PPt2Se2 bilayer by ML-r²SCAN+rVV10 (remark: this method failed a lab check) => work of separation 0.406 J/m²
Zn3Si2O5(OH)4 bilayer by ML-r²SCAN+rVV10 (remark: this method failed a lab check) => work of separation 0.349 J/m²
CoS2 bilayer by ML-r²SCAN+rVV10 (remark: this method failed a lab check) => work of separation 0.711 J/m²
bilayer TiSe2 by ML-r²SCAN+rVV10 (remark: this method failed a lab check) => work of separation 0.329 J/m²
ZrTiS4 bilayer by ML-r²SCAN+rVV10 (remark: this method failed a lab check) => work of separation 0.296 J/m²
LaCl3 bilayer by ML-r²SCAN+rVV10 (remark: this method failed a lab check) => work of separation 0.312 J/m²
VI2 bilayer by ML-r²SCAN+rVV10 (remark: this method failed a lab check) => work of separation 0.206 J/m²
bilayer Pd5AlI2 by ML-r²SCAN+rVV10 (remark: this method failed a lab check) => work of separation 0.385 J/m²
CoI bilayer by ML-r²SCAN+rVV10 (remark: this method failed a lab check) => work of separation 0.259 J/m²
bilayer BaSbSe2Cl by ML-r²SCAN+rVV10 (remark: this method failed a lab check) => work of separation 0.318 J/m²
bilayer PrOI by ML-r²SCAN+rVV10 (remark: this method failed a lab check) => work of separation 0.251 J/m²
Zr2SiPS2 bilayer by ML-r²SCAN+rVV10 (remark: this method failed a lab check) => work of separation 0.412 J/m²